| crystal | space group | case | method | remark | result |
|---|---|---|---|---|---|
| Y₂SiAuO₄ | R3c | - | ML-r²SCAN | - | orientation-averaged linear expansion coefficient α(300 K) 6.9 ppm/K |
| Ca(001)/wurtzite-type BeO(112̄0) interface | - | - | ML-r2SCAN+rVV10 | this method failed a lab check | ideal work of separation 0.53 J m-2 |
| a-Zr₀.₆Si₀.₄O₁.₇₁N₀.₁₉ on top of MoS₂ monolayer | - | - | ML-r2SCAN with hybrid band edges | a learned potential made the glass; this method failed a lab check | conduction-band offset ΔE_c (insulator relative to the semiconductor) 1.92 eV |
| CeSbO₃ | Pnma | cerium–antimony anti-site defect pair, charge: 0 | ML-r²SCAN | - | site-exchange energy for two neighboring atoms 1.70 eV |
| ordered Ga₀.₂Al₀.₈As | I4̄ | - | ML-r2SCAN+rVV10 | - | bulk elastic modulus 77 GPa |
| FrNiVF6 | Pmc21 | - | ML-r2SCAN+U | - | formation energy per atom -2.90 eV/atom |
| CaCdAsH | R-3m | - | ML-r²SCAN | - | m_h* 0.44 m₀ |
| MgGeN₂(010)/MgO(100) interface | - | - | ML-r2SCAN+rVV10 with HSE06 band edges | - | valence band offset ΔE_v (positive if lower in the substrate) 1.20 eV |
| amorphous Co₀.₄₆Fe₀.₂₇W₀.₁₇Si₀.₁ | - | - | ML-r²SCAN | a learned potential made the glass | mass density 10.56 g/cm³ |
| Ga(010)/wolframite-type ZnWO₄(010) interface | - | - | ML-r2SCAN+rVV10 with HSE06 band edges | - | n-SBH 0.47 eV |
| amorphous Zr₀.₆₂La₀.₁₆Ti₀.₁₄Hf₀.₀₈O₁.₉₂ | - | - | ML-r2SCAN+rVV10 | a learned potential made the glass | mass density 5.78 g/cm³ |
| Ag(001) on Nb2C(0001) (anti-CdI2 structure) | - | - | ML-r2SCAN+rVV10 | this method failed a lab check | ideal work of separation 3.17 J m-2 |
| Pnma MoGe2(100) on Fm-3m SrS(100) | - | - | ML-r2SCAN+rVV10 with HSE06 band edges | this method failed a lab check | n-SBH 1.36 eV |
| amorphous Ga₀.₃₈In₀.₀₉Se₀.₅₃ | - | - | ML-r2SCAN with HSE06's shift | a learned potential made the glass; this method failed a lab check | estimated band gap energy by the Tauc method 1.48 eV |
| hexagonal GaN(101̄0) on a GdVO₄(110) substrate | - | - | ML-r2SCAN+rVV10 | this method failed a lab check | ideal work of separation 1.10 J m-2 |
| As₂SeS₂ | P2₁/c | - | ML-HSE06 with spin-orbit coupling where it matters, over all directions | - | m_e* 0.53 m₀ |
| HfCo₄Ni | F4̄3m | - | ML-HSE | - | estimated band gap 0.00 eV |
| Ca₄RuIr₂(111) slab | C2/m | - | ML-r²SCAN | - | vacuum work function 2.68 eV |
| Ag₂BeSnSe₄ | I4̄ | Au_Sn | ML-HSE | further charges may be stable | charge-state transition level (0/-1) referenced to the VBM 0.59 eV |
| lithium iron(III) pyrophosphate | P2₁ | at 300 K | ML-r2SCAN+U | - | lattice thermal conductivity κ_l in the absence of isotopic disorder 4.0 W/mK |
| BAs(110) with a Cu(111) overlayer | - | - | ML-r2SCAN+rVV10 with HSE06 band edges | this method failed a lab check | n-SBH 1.34 eV |
| amorphous silicon tantalum oxynitride (Ta/(Si+Ta) = 0.2, N/(N+O) = 0.4) | - | - | ML-r²SCAN | a learned potential made the glass | formation energy -2.06 eV/atom |
| YGaO₃ | Pcca | - | ML-QSGW | - | estimated band gap 7.20 eV |
| CuAu(101)/B-terminated CuAl2-type W₂B(001) interface | - | - | ML-r2SCAN+rVV10 | this method failed a lab check | ideal work of separation 2.93 J m-2 |
| Pt₈Mn | I4/mmm | neutral V_Pt, Pt-rich | ML-r²SCAN | - | energy of formation 0.94 eV |
| P63/mmc AuSn(10-11) on Pm-3m SrTiO3(100) | - | - | ML-r2SCAN+rVV10 with HSE06 band edges | this method failed a lab check | n-SBH 0.34 eV |
| NaBeAsO₄ | R3 | V_As | ML-DD-RSH-CAM | further charges may be stable | charge-state transition level (+1/0) referenced to the VBM 4.24 eV |
| CrSb(SeO₃)₄ | P2₁/c | - | ML-r2SCAN+U | - | m_e* 1.38 m₀ |
| Ca₁₇In₃Ag₄SnPt | P31m | - | ML-r²SCAN | - | bare plasma frequency ω_pl 1.69 eV |
| amorphous Si₀.₅As₀.₀₉Te₀.₄₁ | - | - | ML-r2SCAN+rVV10 | a learned potential made the glass | mass density 4.01 g/cm³ |
| RhIn | Cmcm | (110) surface | ML-r²SCAN | - | vacuum work function 4.32 eV |
| ZnAl₂SnSb₄ | I4̄ | tin–zinc anti-site defect pair, charge: 0 | ML-r2SCAN+rVV10 | - | site-exchange energy for two neighboring atoms 0.61 eV |